Machine-learning estimates, not calculations

I4/mmm Y2BiO2(001) on R-3 CaSnO3(0001) / ML-estimated r²SCAN+rVV10 (remark: this method failed a lab check: work of separation) / ideal work of separation: 1.92 J/m2
Fd-3m LaRu2(100) on P4/nmm PaAs2(001) / ML-estimated r²SCAN+rVV10 / ideal work of separation: 3.16 J/m2
Sm(0001) (P6₃/mmc) on top of LaAsTe(101) (Pnma) / ML-estimated r²SCAN+rVV10 (remark: this method failed a lab check: work of separation) / ideal work of separation: 1.46 J/m2
Pm-3m FeRh(100) on P63/mmc Ti(10-11) / ML-estimated r²SCAN+rVV10 / ideal work of separation: 4.56 J/m2
Pm-3m YPd3(110) on P3121 GeO2(10-10) / ML-estimated r²SCAN+rVV10 (remark: this method failed a lab check: work of separation) / ideal work of separation: 3.29 J/m2
TbAs(100) (Fm3̄m) on top of Y₅Ge₃(101̄0) (P6₃/mcm) / ML-estimated r²SCAN+rVV10 / ideal work of separation: 1.84 J/m2
P42/mnm Ti2N(210) on P63/mmc Ti2AlC(0001) / ML-estimated r²SCAN+rVV10 / ideal work of separation: 4.4 J/m2
P6/mmm SrPd5(0001) on Fm-3m ScSe(100) / ML-estimated r²SCAN+rVV10 / ideal work of separation: 2.67 J/m2
P4/nmm SnO(001) on P42/nmc HfO2(001) / ML-estimated r²SCAN+rVV10 / ideal work of separation: 0.29 J/m2
NbPd₃(112) (I4/mmm) on top of MoSe₂(0001) (P6₃/mmc) / ML-estimated r²SCAN+rVV10 (remark: this method failed a lab check: work of separation) / ideal work of separation: 1.24 J/m2
CoB(001) (Pnma) on top of BaTiF₆(011̄2) (R3̄m) / ML-estimated r²SCAN+rVV10 (remark: this method failed a lab check: work of separation) / ideal work of separation: 0.74 J/m2
Pm-3m CsBr(110) on I-42d CuAlS2(110) / ML-estimated r²SCAN+rVV10 / ideal work of separation: 0.45 J/m2